| compound | functional | Ec − EF at the interface [eV] |
|---|---|---|
| Zr(0001) on Si3N4(0001) (β-silicon nitride structure) | ML-r2SCAN+rVV10 with HSE06 band edges | 3.37 |
| TiN(001) on a baddeleyite-type HfO₂(001) substrate | ML-r2SCAN+rVV10 with HSE06 band edges | 1.23 |
| K(110) on a bixbyite-type In₂O₃(110) substrate | ML-r2SCAN+rVV10 with HSE06 band edges | -0.56 |
| Fe(110) on CaWO4(112) (scheelite structure) | ML-r2SCAN+rVV10 with HSE06 band edges | 1.21 |
| Al₃Sc(111) on a Ti-terminated PbTiO₃(100) substrate | ML-r2SCAN+rVV10 with HSE06 band edges | 0.39 |
| CuZn(110) on a β-silicon nitride-type Si₃N₄(101̄0) substrate | ML-r2SCAN+rVV10 with HSE06 band edges | 3.57 |
| TiN(001) on a MgTiO₃(101̄4) substrate | ML-r2SCAN+rVV10 with HSE06 band edges | 0.65 |
| Ga(010) on a Ca-terminated CaZrO₃(010) substrate | ML-r2SCAN+rVV10 with HSE06 band edges | 1.63 |
| Ti(0001) on SiO2(111) (α-cristobalite structure) | ML-r2SCAN+rVV10 with HSE06 band edges | 3.51 |
| TiN(001) on a BiOCl(001) substrate | ML-r2SCAN+rVV10 with HSE06 band edges | -0.43 |
| Nb(110) on a Cu₂O(111) substrate | ML-r2SCAN+rVV10 with HSE06 band edges | 0.91 |
| In(101) on an Y₂SiO₅(1̄11) substrate | ML-r2SCAN+rVV10 with HSE06 band edges | 2.60 |
| Hf(0001) on a Li₂O(110) substrate | ML-r2SCAN+rVV10 with HSE06 band edges | 2.42 |
| Cu(001) on a BaF₂(111) substrate | ML-r2SCAN+rVV10 with HSE06 band edges | 3.29 |
| Na(110) on a Si-terminated La₂SiO₅(010) substrate | ML-r2SCAN+rVV10 with HSE06 band edges | 1.09 |
| Cu₃Au(111) on a ZnAl₂O₄(001) substrate | ML-r2SCAN+rVV10 with HSE06 band edges | 2.74 |
| Ga(010) on a Hf-terminated SrHfO₃(101) substrate | ML-r2SCAN+rVV10 with HSE06 band edges | 2.44 |
| Ga(010) on Sr-ended SrZrO3(101) (orthorhombic perovskite structure) | ML-r2SCAN+rVV10 with HSE06 band edges | 1.42 |
| Zn(0001) on a Bi₂O₃(1̄01) substrate | ML-r2SCAN+rVV10 with HSE06 band edges | 1.33 |
| Cu₃Au(111) on an YAlO₃(001) substrate | ML-r2SCAN+rVV10 with HSE06 band edges | 3.69 |
| Cr(110) on a TiO2-terminated BaTiO₃(001) substrate | ML-r2SCAN+rVV10 with HSE06 band edges | -0.16 |
| Ga(010) on a CaO(001) substrate | ML-r2SCAN+rVV10 with HSE06 band edges | 2.86 |
| Cu(001) on a Li₂O(111) substrate | ML-r2SCAN+rVV10 with HSE06 band edges | 4.61 |
| Al₃Sc(111) on a SnO₂(101) substrate | ML-r2SCAN+rVV10 with HSE06 band edges | -0.39 |
| Ru(0001) on CdF2(111) (fluorite structure) | ML-r2SCAN+rVV10 with HSE06 band edges | 0.63 |
| Pt(001) on a Ca-terminated CaZrO₃(010) substrate | ML-r2SCAN+rVV10 with HSE06 band edges | 2.54 |
| In(101) on a Na₂O(110) substrate | ML-r2SCAN+rVV10 with HSE06 band edges | 0.44 |
| Na(110) on a PbWO₄(001) substrate | ML-r2SCAN+rVV10 with HSE06 band edges | 0.49 |
| RuAl(110) on LaInO3(010) (orthorhombic perovskite structure) | ML-r2SCAN+rVV10 with HSE06 band edges | 1.58 |
| Pt(001) on an YF₃(010) substrate | ML-r2SCAN+rVV10 with HSE06 band edges | 4.78 |
| Rh(111) on Sr-ended SrSnO3(010) (orthorhombic perovskite structure) | ML-r2SCAN+rVV10 with HSE06 band edges | 0.72 |
| Au(111) on a ThO₂(110) substrate | ML-r2SCAN+rVV10 with HSE06 band edges | 4.31 |